## cubic CdSe(110)/CsCl-type NdZn(111) junction
ML-r²SCAN+rVV10 results
remark: this method failed a lab check
work of separation: 1.94 J/m2

## hexagonal Tc(0001)/Ga2Se5(100) [I4/m] junction
ML-r²SCAN+rVV10 results
remark: this method failed a lab check
work of separation: 2.28 J/m2

## fcc Cu(100)/hexagonal MoSe2(0001) junction
ML-r²SCAN+rVV10 results
remark: this method failed a lab check
work of separation: 0.98 J/m2

## tetragonal Ba2HfS4(110)/triclinic CaGe2O5(010) junction
ML-r²SCAN+rVV10 results
remark: this method failed a lab check
work of separation: 0.96 J/m2

## fluorite CaF2(111)/orthorhombic SrCaSn(101) junction, fit 3
ML-r²SCAN+rVV10 results
remark: this method failed a lab check
work of separation: 0.58 J/m2

## chalcopyrite CuBS2(103)/hexagonal CdSe(10-10) junction
ML-r²SCAN+rVV10 results
remark: this method failed a lab check
work of separation: 0.52 J/m2

## P63/mmc Tm(0001) on R-3m Ca2Pt3O8(0001)
ML-r²SCAN+rVV10 results
remark: this method failed a lab check
work of separation: 6.34 J/m2

## Cmcm TiSi2(021) on P6/mmm ZrB2(11-20), fit 3
ML-r²SCAN+rVV10 results
remark: this method failed a lab check
work of separation: 3.31 J/m2

## fcc Th(111)/orthorhombic Bi2TeO6(010) junction
ML-r²SCAN+rVV10 results
remark: this method failed a lab check
work of separation: 5.23 J/m2

## WC-type MoP(10-10)/tetragonal AgAlSe2(101) junction
ML-r²SCAN+rVV10 results
remark: this method failed a lab check
work of separation: 0.80 J/m2

## P63/mmc C(0001) on F-43m CdTe(100), fit 2
ML-r²SCAN+rVV10 results
remark: this method failed a lab check
work of separation: 0.24 J/m2

## Fm-3m TiC(100) on I4/mmm Ba2HfS4(001)
ML-r²SCAN+rVV10 results
remark: this method failed a lab check
work of separation: 0.64 J/m2

## cubic FeRh(100)/orthorhombic RuSb2(101) junction
ML-r²SCAN+rVV10 results
remark: this method failed a lab check
work of separation: 3.26 J/m2

## hexagonal InGaO3(0001)/cubic C(111) junction, fit 2
ML-r²SCAN+rVV10 results
remark: this method failed a lab check
work of separation: 2.76 J/m2

## cubic V3Sn(100)/D022 NbGa3(001) junction
ML-r²SCAN+rVV10 results
remark: this method failed a lab check
work of separation: 3.62 J/m2

## α-Pt2Si(112)/hexagonal Mg(10-11) junction, fit 3
ML-r²SCAN+rVV10 results
remark: this method failed a lab check
work of separation: 2.74 J/m2

## rock-salt LiH(100)/zircon-type CaCrO4(100) junction
ML-r²SCAN+rVV10 results
remark: this method failed a lab check
work of separation: 0.51 J/m2

## cubic LaAlO3(110)/tetragonal CuGaTe2(110) junction
ML-r²SCAN+rVV10 results
remark: this method failed a lab check
work of separation: 0.81 J/m2

## rhombohedral Bi2Te3(0001)/cubic Si(111) junction, fit 2
ML-r²SCAN+rVV10 results
remark: this method failed a lab check
work of separation: 1.07 J/m2

## Fm-3m KI(100) on Cmcm Ta3N5(110)
ML-r²SCAN+rVV10 results
remark: this method failed a lab check
work of separation: 0.40 J/m2

## cubic TaN(100)/spinel ZnRh2O4(111) junction
ML-r²SCAN+rVV10 results
remark: this method failed a lab check
work of separation: 2.90 J/m2

## MAX-phase Zr2InN(0001)/cubic RuS2(100) junction
ML-r²SCAN+rVV10 results
remark: this method failed a lab check
work of separation: 3.76 J/m2

## α-Cr2O3(0001)/rhombohedral Sb2Te3(0001) junction
ML-r²SCAN+rVV10 results
remark: this method failed a lab check
work of separation: 0.47 J/m2

## rhombohedral ZnSnF6(11-20)/tetragonal AlInP2(001) [zincblende (100)] junction, fit 3
ML-r²SCAN+rVV10 results
remark: this method failed a lab check
work of separation: 0.53 J/m2

## SiO2(100) [P4_12_12]/cubic Li2Te(110) junction
ML-r²SCAN+rVV10 results
remark: this method failed a lab check
work of separation: 1.82 J/m2

## cubic PdCu3(110)/tetragonal Hf3Si2(110) junction
ML-r²SCAN+rVV10 results
remark: this method failed a lab check
work of separation: 4.58 J/m2

## tetragonal MoSi2(101)/tetragonal TiAl3(001) junction
ML-r²SCAN+rVV10 results
remark: this method failed a lab check
work of separation: 3.59 J/m2

## cubic BeS(100)/rhombohedral NdAlO3(11-20) junction, fit 3
ML-r²SCAN+rVV10 results
remark: this method failed a lab check
work of separation: 1.72 J/m2

## Im-3m Mo(110) on Fm-3m SrCl2(110)
ML-r²SCAN+rVV10 results
remark: this method failed a lab check
work of separation: 0.70 J/m2

## hexagonal Mg(0001)/orthorhombic Ca2SnO4(010) junction
ML-r²SCAN+rVV10 results
remark: this method failed a lab check
work of separation: 2.24 J/m2

## Pm-3m ZrRu(100) on Fm-3m TmBi(100)
ML-r²SCAN+rVV10 results
remark: this method failed a lab check
work of separation: 2.86 J/m2

## cubic BaO(100)/orthorhombic MgB4(001) junction
ML-r²SCAN+rVV10 results
remark: this method failed a lab check
work of separation: 1.41 J/m2